| formula | space group | case | method | work function [eV] |
|---|---|---|---|---|
| Ga₄Co₃ | #38 | (110) facet | ML-r2SCAN | 4.6 |
| Ir₂HfCa | #123 | (001) facet | ML-r2SCAN | 1.9 |